Surrogate-model predictions

When zirconium monotelluride (101̄1)/distrontium silicide (100) is calculated with ML-predicted r2SCAN+rVV10 (remark: this method failed a lab check: work of separation), the W_sep is 1.09 J/m2.
We ran ML-predicted r2SCAN+rVV10 on calcium selenide (100)/lanthanum oxyfluoride (001) and found that its W_sep is 1.3 J/m2.
When zirconium(101̄1)/strontium orthovanadate (0001) is calculated with ML-predicted r2SCAN+rVV10 (remark: this method failed a lab check: work of separation), the W_sep is 1.37 J/m2.
We ran ML-predicted r2SCAN+rVV10 on Pm-3m LaZn(100) on Fd-3m Bi2Ru2O7(111) and found that its W_sep is 4.86 J/m2.
We ran ML-predicted r2SCAN+rVV10 on I41md TaP(001) on P63/mmc SrAgP(10-10) (remark: this method failed a lab check: work of separation) and found that its W_sep is 2.27 J/m2.
When niobium digermanide (0001)/scandium trialuminide (111) is calculated with ML-predicted r2SCAN+rVV10, the W_sep is 3.03 J/m2.
We ran ML-predicted r2SCAN+rVV10 on mercuric fluoride (111)/germanium(111) and found that its W_sep is 1.86 J/m2.
When LaPb₃(100)/LaZn₅(112̄1) is calculated with ML-predicted r2SCAN+rVV10, the W_sep is 1.76 J/m2.
When Ti₅Si₄(101)/sodium hydride (100) is calculated with ML-predicted r2SCAN+rVV10 (remark: this method failed a lab check: work of separation), the W_sep is 0.88 J/m2.
When niobium-germanium(111)/thorium(111) is calculated with ML-predicted r2SCAN+rVV10, the W_sep is 2.97 J/m2.
We ran ML-predicted r2SCAN+rVV10 on R-3c InF3(10-14) on P4/nmm Ba2OTe(001) and found that its W_sep is 1.13 J/m2.
When cobalt monogermanide (001)/titanium trialuminide (001) is calculated with ML-predicted r2SCAN+rVV10, the W_sep is 4.32 J/m2.
We ran ML-predicted r2SCAN+rVV10 on I4/mcm Mo5Ge3(100) on P2/c InTaO4(010) (remark: this method failed a lab check: work of separation) and found that its W_sep is 1.55 J/m2.
We ran ML-predicted r2SCAN+rVV10 on CuAu₃(110)/indium phosphide (100) (remark: this method failed a lab check: work of separation) and found that its W_sep is 2.28 J/m2.
We ran ML-predicted r2SCAN+rVV10 on Fm-3m SnTe(111) on P43212 SiO2(100) and found that its W_sep is 2.05 J/m2.
When Immm Nb3B4(001) on Pm-3m TmMg(110) is calculated with ML-predicted r2SCAN+rVV10, the W_sep is 3.39 J/m2.